These calculated values have been blurred a little, so none is exact

## cubic Y2O3 [Ia-3], nearest-neighbor pair of substitutional N on the O sublattice and a Ca atom occupying an Y site
approximate HSE06 results
fixed-charge binding energy (q = +2): 1.89 eV

## alpha-quartz SiO2 [P3221], C on Si's site next to Mg on Si's site
approximate HSE06 results
remark: C_Si–Mg_Si(+2) can rearrange into a lower defect; the host may rearrange around C_Si–Mg_Si(+2); the host may rearrange around C_Si–Mg_Si(+1); C_Si–Mg_Si can rearrange into a lower defect
E_C − ε(+2/+1): 7.29 eV

## monoclinic HfO2, In at a site normally held by Hf in the first coordination shell of F at a site normally held by O
approximate HSE06 results
binding energy, neutral complex from neutral partners: 5.83 eV

## bixbyite In2O3, complex of substitutional Ti on the In sublattice and Zn at an In site
approximate HSE06 results
remark: the host may rearrange around Ti_In–Zn_In(+2); the host may rearrange around Zn_In(+1)
charge-conserving binding energy for Ti_In(+1) + Zn_In(+1) → Ti_In–Zn_In(+2): 0.31 eV

## silicon, Sn on Si's site next to a vacancy of Si
approximate HSE06 results
binding energy (positive if they attract) (Sn_Si(0) + v_Si(-1) → Sn_Si–v_Si(-1)): 1.63 eV

## α-Al2O3, interstitially diffusing Au in charge state -1
approximate r2SCAN results
remark: In r2SCAN a form with the displaced host atom further from the guest, or the host further rearranged, lies up to 0.1 eV below the lowest compact form
energy barrier for diffusion (excluding formation) (in all three dimensions): 0.73 eV

## YOF, Zr_Y + V_Y complex [-2], rhombohedral
approximate r2SCAN results
remark: In r2SCAN the search met a form with two or more host atoms on other elements' sites, 3.0 eV under the path's top
migration barrier (within the (0 0 1) plane): 2.92 eV

## ZnTe [F-43m], mobile interstitial Ge [+2], zinc-blende
approximate r2SCAN results
migration enthalpy (in all three dimensions): 1.33 eV

## cuprite Cu2O, nearest-neighbor pair of Zn at a Cu site and substitutional Cl on the O sublattice
approximate HSE06 results
remark: the host may rearrange around Cl_O–Zn_Cu(-2); the host may rearrange around Cl_O(-1)
stabilization energy of the pair in Cl_O(-1) + Zn_Cu(-1) → Cl_O–Zn_Cu(-2): 1.34 eV

## 4H-SiC, nearest-neighbor pair of a Mg atom occupying a Si site and Al substituting for Si
approximate HSE06 results
binding energy of the -2 complex: -0.46 eV

## MgO [Fm-3m], B atom occupying a Mg site paired with a Ti atom occupying a Mg site
approximate HSE06 results
remark: B_Mg–Ti_Mg can rearrange into a lower defect
transition level above valence band (+2/+1): 4.76 eV

## CdTe [F-43m], Cl(Te) diffusing via V(Te) with charge +3, zinc-blende
approximate HSE06 results
remark: The guest and the vacancy have formal charges of one sign, so they may repel, and be kept together only by the definition; The lowest form's or the saddle's largest moves, in the smaller cell and then in HSE06, add up to over 0.8 Å, so HSE06's value is less sure
migration energy (in all three dimensions): 0.8 eV

## zinc-blende GaAs [F-43m], nearest-neighbor pair of an As vacancy and B at a Ga site
approximate HSE06 results
remark: B_Ga–v_As can rearrange into a lower defect; v_As can rearrange into a lower defect
energy released by the reaction B_Ga(0) + v_As(+1) → B_Ga–v_As(+1): 0.49 eV

## β-Ga2O3, Be on the Ga sublattice and the Si_Ga substitutional defect on neighbouring sites
approximate HSE06 results
binding energy (positive if they attract) (between neutral defects): 3.19 eV

## BN [F-43m], interstitial In atom in charge state +1, zinc-blende
approximate HSE06 results
hopping barrier for long-range diffusion (in all three dimensions): 6.64 eV

## β-Si3N4 [P63/m], C on Si's site next to C on Si's site
approximate HSE06 results
binding energy of the complex formed via C_Si(-2) + C_Si(0) → C_Si–C_Si(-2): 2.25 eV